Machine-learning estimates, not calculations

According to estimated HSE06, P on Ti's site next to S on O's site in anatase TiO2 in I41/amd has a complex binding energy (positive = bound) for (P_Ti–S_O) (q = -1) from P_Ti (q = -1) + S_O (q = 0) of 0.71 eV. At the estimated HSE06 level, the Cu-F pair (Cu_i–F_i) in zinc-blende GaAs shows a complex binding energy (positive = bound) for n-type limit, EF = Ec of 0.56 eV.